GeSe(100) (Pnma) with a Cr$_3$C(010) (Pnma) overlayer; ML-r2SCAN+rVV10 with HSE06 band edges (remark: this method failed a lab check); Schottky barrier to the conduction band 0.28 eV
AlInN$_2$(010) (Pmc2$_1$) [wurtzite (10-10)] with a FeNi(101) (P4/mmm) overlayer; ML-r2SCAN+rVV10 with HSE06 band edges (remark: this method failed a lab check); Schottky barrier to the conduction band 0.69 eV
Bi$_2$O$_2$Se(101) (I4/mmm) with a Mo$_3$B$_2$(201) (P4/mbm) overlayer; ML-r2SCAN+rVV10 with HSE06 band edges (remark: this method failed a lab check); Schottky barrier to the conduction band -0.57 eV
Fm-3m Cu(111) on Pmc21 AlGaN2(010) [wurtzite (10-10)]; ML-r2SCAN+rVV10 with HSE06 band edges (remark: this method failed a lab check); Schottky barrier to the conduction band 2.21 eV
MgGeN$_2$(010) (Pna2$_1$) with a VP(10$\bar{1}$0) (P6$_3$/mmc) overlayer; ML-r2SCAN+rVV10 with HSE06 band edges (remark: this method failed a lab check); Schottky barrier to the conduction band 1.49 eV
Fm-3m Pd(100) on R-3m B(10-11); ML-r2SCAN+rVV10 with HSE06 band edges (remark: this method failed a lab check); Schottky barrier to the conduction band 1.69 eV
B$_6$O(01$\bar{1}$2) (R$\bar{3}$m) with a Pt(100) (Fm$\bar{3}$m) overlayer; ML-r2SCAN+rVV10 with HSE06 band edges (remark: this method failed a lab check); Schottky barrier to the conduction band 1.60 eV
Cs$_2$HgO$_2$(001) (I4/mmm) with a WSi$_2$(001) (I4/mmm) overlayer; ML-r2SCAN+rVV10 with HSE06 band edges (remark: this method failed a lab check); Schottky barrier to the conduction band 2.70 eV
Ar(111) (Fm$\bar{3}$m) with a Ti$_3$Al(0001) (P6$_3$/mmc) overlayer; ML-r2SCAN+rVV10 with HSE06 band edges (remark: this method failed a lab check); Schottky barrier to the conduction band 3.32 eV
Bi$_2$Ti$_4$O$_{11}$(201) (C2/c) with a B$_{13}$C$_2$(0001) (R$\bar{3}$m) overlayer; ML-r2SCAN+rVV10 with HSE06 band edges (remark: this method failed a lab check); Schottky barrier to the conduction band 0.50 eV
Al$_2$O$_3$(100) (C2/m) with a TaNi$_2$(001) (I4/mmm) overlayer; ML-r2SCAN+rVV10 with HSE06 band edges (remark: this method failed a lab check); Schottky barrier to the conduction band 2.28 eV
ZnSnF$_6$(01$\bar{1}$2) (R$\bar{3}$) with a Ti$_3$Al(0001) (P6$_3$/mmc) overlayer; ML-r2SCAN+rVV10 with HSE06 band edges (remark: this method failed a lab check); Schottky barrier to the conduction band 0.27 eV